Surrogate-model predictions

1. Al2O3 (aluminum(III) oxide) (C2/m), V_O-mediated Br_O diffusion, θ-phase, +3 charge state: surrogate HSE06 hybrid DFT migration barrier 2.5 eV
2. LiTaO3 (lithium metatantalate) (R3c), Co_i diffusion, rhombohedral, +3 charge state: surrogate HSE06 hybrid DFT migration barrier 2.51 eV
3. GaN (gallium mononitride) (P63mc), V_Ga-mediated Lu_Ga diffusion, wurtzite, -3 charge state: ML-predicted r2SCAN meta-GGA migration barrier 2.46 eV
4. AlAs (aluminium arsenide) (F-43m), W_i diffusion, zinc-blende, neutral: ML-predicted r2SCAN meta-GGA migration barrier 1.53 eV
5. SiC (carborundum) (F-43m), V_C-mediated Ta_C diffusion, 3C, -1 charge state: ML-r2SCAN meta-GGA migration barrier 5.05 eV
6. Si3N4 (trisilicon tetranitride) (P63/m), Pd_i diffusion, β-phase, +1 charge state: estimated r2SCAN meta-GGA migration barrier 0.22 eV
7. AlN (aluminium nitride) (P63mc), S_i diffusion, wurtzite, +2 charge state: surrogate HSE06 hybrid DFT migration barrier 1.74 eV
8. GaAs (gallium monoarsenide) (F-43m), Br_i diffusion, zinc-blende, +3 charge state: surrogate r2SCAN meta-GGA migration barrier 1.54 eV
9. WSe2 (P63/mmc), Fe migration by the interstitial mechanism, bulk 2H, charge +2: surrogate HSE06 hybrid DFT migration barrier 0.97 eV
10. GeO2 (germanium(IV) oxide) (P3121), C_i diffusion, α-quartz, -2 charge state: estimated r2SCAN meta-GGA migration barrier 1.94 eV
11. ZrO2 (P42/nmc), Co migration by the interstitial mechanism, tetragonal, charge +3: ML-predicted HSE06 hybrid DFT migration barrier 2.64 eV
12. CaF2 (calcium difluoride) (Fm-3m), Pt_i diffusion, fluorite-type, neutral: estimated r2SCAN meta-GGA migration barrier 1.06 eV
13. BeO (beryllium monoxide) (P63mc), Ta_i diffusion, wurtzite, +1 charge state: ML-estimated r2SCAN meta-GGA migration barrier 1.92 eV
14. CdTe (F-43m), Re migration by the vacancy mechanism, zinc-blende, on Cd's site, paired with a vacancy of Cd, charge -2: estimated HSE06 hybrid DFT migration barrier 1.65 eV
15. GaSb (F-43m), La migration by the interstitial mechanism, zinc-blende, charge +1: estimated r2SCAN meta-GGA migration barrier 1.34 eV
16. ZrN (zirconium(III) nitride) (Fm-3m), V_Zr-mediated Pt_Zr diffusion, rock-salt: ML-r2SCAN meta-GGA migration barrier 3.57 eV
17. GaP (gallium monophosphide) (F-43m), Br_i diffusion, zinc-blende, +3 charge state: ML-estimated r2SCAN meta-GGA migration barrier 1.67 eV
18. InP (indium monophosphide) (F-43m), K_i diffusion, zinc-blende, +1 charge state: ML-estimated r2SCAN meta-GGA migration barrier 1.16 eV
19. Co (P63/mmc), Ni migration by the vacancy mechanism, hcp, on Co's site, paired with a vacancy of Co: ML-estimated r2SCAN meta-GGA migration barrier 0.81 eV
20. Nb (columbium) (Im-3m), V_Nb-mediated Zn_Nb diffusion, bcc: ML-estimated r2SCAN meta-GGA migration barrier 0.97 eV
21. Si (Fd-3m), As migration by the interstitial mechanism, diamond-cubic, charge +3: ML-predicted r2SCAN meta-GGA migration barrier 1.37 eV
22. ZnO (zinc monoxide) (P63mc), interstitial vanadium diffusion, wurtzite, +1 charge state: ML-predicted r2SCAN meta-GGA migration barrier 1.09 eV
23. ordered Si0.5Ge0.5 (F-43m), interstitial vanadium diffusion, ordered zinc-blende, neutral: estimated HSE06 hybrid DFT migration barrier 1.39 eV
24. Ge (germanium) (Fd-3m), V_Ge-mediated Co_Ge diffusion, diamond-cubic, neutral: ML-HSE06 hybrid DFT migration barrier 0.85 eV